Surrogate-model predictions

Compound	Symmetry	System	Functional	Complex binding energy, S_O(+8) + Y_Hf(-1) → S_O–Y_Hf(+7) [eV]
monoclinic HfO2	P21/c	S_O-Y_Hf complex	ML-HSE06	1.9